Properties predicted by machine learning for known or invented materials (not simulated directly)

With ML-r2SCAN, we obtain for the (100) orthorhombic CaNb2O4 surface [Pmma] a surface energy of 1.4 J/m2.